Estimated by a model fitted to DFT

## cubic CoAl(111) covered by orthorhombic NiSi(001)
surrogate r²SCAN+rVV10 results
work of separation (WoS): 4.72 J m-2

## CsCl-type ThTe(111) covered by orthorhombic IrSi(010)
surrogate r²SCAN+rVV10 results
work of separation (WoS): 3.12 J m-2

## cubic HfRu(100) covered by tetragonal MoO2(001)
surrogate r²SCAN+rVV10 results
work of separation (WoS): 4.39 J m-2

## cubic GaAs(110) covered by orthorhombic AgCuS(110)
surrogate r²SCAN+rVV10 results
work of separation (WoS): 0.61 J m-2

## monoclinic In2Ge2O7(010) covered by CsCl-type SmRh(111)
surrogate r²SCAN+rVV10 results
remark: this method failed a lab check: work of separation
work of separation (WoS): 3.17 J m-2

## rhombohedral RbNdSe2(10-11) covered by hexagonal La(0001)
surrogate r²SCAN+rVV10 results
remark: this method failed a lab check: work of separation
work of separation (WoS): 1.03 J m-2

## CuAu(101) on CaSnO3(001) (orthorhombic perovskite structure)
surrogate r²SCAN+rVV10 results
remark: this method failed a lab check: a work of adhesion's change between two substrates
interfacial cleavage energy: 1.19 J m-2

## tetragonal BaWO4(101) covered by B2 ErMg(110)
surrogate r²SCAN+rVV10 results
remark: this method failed a lab check: work of separation
work of separation (WoS): 1 J m-2

## rhombohedral Ni3Se2(10-11) covered by rhombohedral Y2C(10-14)
surrogate r²SCAN+rVV10 results
work of separation (WoS): 2.22 J m-2

## orthorhombic ZnSb(010) covered by hexagonal WC(11-20)
surrogate r²SCAN+rVV10 results
remark: this method failed a lab check: work of separation
work of separation (WoS): 2.05 J m-2

## R-3m RbYS2(0001) on R-3m RbNdS2(0001)
surrogate r²SCAN+rVV10 results
work of separation (WoS): 1.11 J m-2

## zinc-blende BeTe(100) covered by cubic YPt3(110)
surrogate r²SCAN+rVV10 results
remark: this method failed a lab check: work of separation
work of separation (WoS): 2.56 J m-2

## P6/mmm VB2(10-11) on P-3m1 Sm2O2Se(01-11)
surrogate r²SCAN+rVV10 results
remark: this method failed a lab check: work of separation
work of separation (WoS): 1.2 J m-2

## tetragonal W5Si3(101) covered by hexagonal Ru(0001)
surrogate r²SCAN+rVV10 results
work of separation (WoS): 5.38 J m-2

## cubic CdTe(111)A covered by hexagonal MoS2(0001)
surrogate r²SCAN+rVV10 results
work of separation (WoS): 0.28 J m-2

## cubic Mo3Ge(110) covered by tetragonal TiAl3(101)
surrogate r²SCAN+rVV10 results
work of separation (WoS): 4.66 J m-2